Surrogate-model predictions

## P4/mmm FeNi(100)/C2/c bismuth vanadate (010) junction
estimated r2SCAN+rVV10 results
remark: this method failed a lab check: work of separation
work of separation per unit area: 2.06 J/m2

## I4/mmm Ca4Sb2O(001)/Pa-3 ruthenium ditelluride (100) junction
estimated r2SCAN+rVV10 results
work of separation per unit area: 0.62 J/m2

## F-43m ScPdSb(110) on P-3m1 HfS2(0001)
estimated r2SCAN+rVV10 results
work of separation per unit area: 0.73 J/m2

## Fm-3m platinum(110)/I4/mmm Sm2O2Te(101) junction
estimated r2SCAN+rVV10 results
remark: this method failed a lab check: work of separation
work of separation per unit area: 2.02 J/m2

## Cmce gallium(111)/Fm-3m titanium nitride (100) junction
estimated r2SCAN+rVV10 results
work of separation per unit area: 1.09 J/m2

## P6_3/mmc lanthanum(0001)/C2/m tantalum diantimonide (10-1) junction
estimated r2SCAN+rVV10 results
work of separation per unit area: 2.39 J/m2

## Pm-3m LaCd(100)/Pnma Ir2Si(001) junction
estimated r2SCAN+rVV10 results
work of separation per unit area: 3.98 J/m2

## Fm-3m calcium(110)/P4/mmm NbIr(110) junction
estimated r2SCAN+rVV10 results
work of separation per unit area: 2.27 J/m2

## Fm-3m YSe(100) on Fm-3m Co2MnSn(100)
estimated r2SCAN+rVV10 results
work of separation per unit area: 2.69 J/m2

## I41/amd WB(001) on Pm-3m Mg3NF3(100)
estimated r2SCAN+rVV10 results
remark: this method failed a lab check: work of separation
work of separation per unit area: 1.13 J/m2

## P-4m2 HgCdTe2(001) [zincblende (100)] on P213 FeSi(100)
estimated r2SCAN+rVV10 results
work of separation per unit area: 1.42 J/m2

## P4/mbm YB4(100) on P63/mcm Sc5Si3(0001)
estimated r2SCAN+rVV10 results
work of separation per unit area: 3.44 J/m2

## Al3Sc(111) on top of zinc oxide (11−20)
estimated r2SCAN+rVV10 results
remark: this method failed a lab check: a work of adhesion's change between two substrates
interface separation energy: 1.97 J/m2

## Cmcm vanadium monoboride (010)/R-3m Ba2NF(01-12) junction
estimated r2SCAN+rVV10 results
remark: this method failed a lab check: work of separation
work of separation per unit area: 0.55 J/m2

## I4_1/amd yttrium disilicide (103)/Ccce AuSn4(001) junction
estimated r2SCAN+rVV10 results
work of separation per unit area: 1.06 J/m2

## P6_3/m Nb3S4(11-20)/Pmmn TaNi3(001) junction
estimated r2SCAN+rVV10 results
work of separation per unit area: 1.95 J/m2

## C2/m Pt3Si(110)/Fm-3m platinum(111) junction
estimated r2SCAN+rVV10 results
work of separation per unit area: 3.83 J/m2

## P4/nmm SmSF(001)/P-4m2 AlGaAs2(100) [zincblende (110)] junction
estimated r2SCAN+rVV10 results
work of separation per unit area: 0.8 J/m2

## I4/mcm dihafnium silicide (101)/I-42d copper indium diselenide (101) junction
estimated r2SCAN+rVV10 results
remark: this method failed a lab check: work of separation
work of separation per unit area: 2.21 J/m2

## I-42m silver zinc tin sulfide (001)/P6_3mc indium nitride (10-10) junction
estimated r2SCAN+rVV10 results
work of separation per unit area: 0.93 J/m2

## Pm-3m SmRh(111)/P4/mmm TiAlN2(110) [rock salt (100)] junction
estimated r2SCAN+rVV10 results
work of separation per unit area: 2.23 J/m2

## Fm-3m scandium dodecaboride (111)/R-3m La2GeI2(0001) junction
estimated r2SCAN+rVV10 results
remark: this method failed a lab check: work of separation
work of separation per unit area: 0.32 J/m2

## Pm-3m TiIr3(111) on P6/mmm CoSn(0001)
estimated r2SCAN+rVV10 results
work of separation per unit area: 5.14 J/m2

## Pm-3m SrHg(110)/Im-3m lithium(110) junction
estimated r2SCAN+rVV10 results
work of separation per unit area: 1.03 J/m2